Task: estimate the ML-r²SCAN result for a neutral Sn vacancy in SnGe2Si [Pc].
Answer: vacancy-induced change in total magnetic moment 0.00 μB

Q: What does ML-r²SCAN give for a V_Be^{0} center in Be15InSi16As32 [I-4, tetragonal]?
A: The vacancy-induced change in total magnetic moment is 0.00 μB.

Task: estimate the ML-r2SCAN+rVV10 result for a V_Te^{0} center in Sc2GeTe [I4_1/amd, tetragonal].
Answer: vacancy-induced change in total magnetic moment 0.01 μB

Q: What does ML-GGA-PBEsol give for a neutral Y vacancy in Y6RhPd2 [P21/c]?
A: The vacancy-induced change in total magnetic moment is 0.00 μB.